Source of all values: a machine-learned model estimating the named method's output, not calculations or measurements. Some random noise has been added.

For the S-on-Si substitution where Mo3Si (A15) meets Si(111) (remark: an idealized interface), ML-predicted DFT (r2SCAN) gives the segregation energy (minimum dopant energy over interface sites minus its energy within the semiconductor) as -2.89 eV.
With ML-predicted DFT (r2SCAN), the dopant segregation energy for a single F interstitial at the plane of contact between Hf and Si(100) (remark: an idealized interface) is -1.4 eV.
We consider a single Fe interstitial at the Si(100) face beneath a layer of Ba (bcc) (remark: an idealized interface), for which the ML-predicted DFT (r2SCAN) bulk-to-interface segregation energy is about -1.3 eV.
We consider an interstitial Ag atom at the junction of Zn and Si(110) (remark: an idealized interface), for which the ML-predicted DFT (r2SCAN) best-site segregation energy is about -2.30 eV.
As for Ga on the Si sublattice at the boundary between Si(110) and a film of NiB (remark: an idealized interface), the dopant segregation energy (best interface site relative to the semiconductor interior, negative if the interface is preferred) with ML-predicted DFT (r2SCAN) comes out at -0.4 eV.
The ML-predicted DFT (r2SCAN) functional places the segregation energy (minimum dopant energy over interface sites minus its energy within the semiconductor) for the ScCu/Si(100) interface with Sb at a site normally held by Si (remark: an idealized interface) at about -0.7 eV.
When the N_Si substitutional defect in the interfacial region of HfZn2 (relaxed from COD 7221109)/Si(110) (remark: an idealized interface) is treated with ML-predicted DFT (r2SCAN), the interfacial dopant segregation energy is -2.69 eV.
Here the best-site segregation energy for one N atom in place of a host Si atom at the boundary between Si(100) and a film of RhSi (remark: an idealized interface) is given by ML-predicted DFT (r2SCAN) as -1.9 eV.
Based on ML-predicted DFT (r2SCAN), the best-site segregation energy for a single vanadium interstitial at the interface of Gd on Si(100) (remark: an idealized interface) is estimated at about -2.2 eV.
The segregation energy (final minus initial energy as the dopant leaves the semiconductor interior for the best interface site) obtained with ML-predicted DFT (r2SCAN) for Yb on Si(111) with a single Cl interstitial at the interface (remark: an idealized interface) is about -4.3 eV.
Our ML-predicted DFT (r2SCAN) estimate of the segregation energy per dopant atom for the Mg-on-Si substitution at the buried interface of a-Al0.6Si0.4O1.7-covered Si(100) (remark: an idealized interface; a learned potential made the glass) is about -2.6 eV.
For an extra Ti atom between lattice sites placed at the MoNi3-on-Si(110) interface (remark: an idealized interface), the dopant segregation energy (best interface site relative to the semiconductor interior, negative if the interface is preferred) at the ML-predicted DFT (r2SCAN) level of theory is -2.3 eV.
Property: segregation energy (best interface site versus semiconductor bulk, negative values favour pile-up); system: Ni at an interstitial site at the plane of contact between Pt2Si (ThH2 type) and SiGe(110) (remark: an idealized interface); ML-predicted DFT (r2SCAN) value: -2.0 eV.
With ML-predicted DFT (r2SCAN), the dopant segregation energy (best interface site relative to the semiconductor interior, negative if the interface is preferred) for a single Co interstitial where Zr2Si (relaxed from COD 2310931) meets Si(111) (remark: an idealized interface) is -2.0 eV.
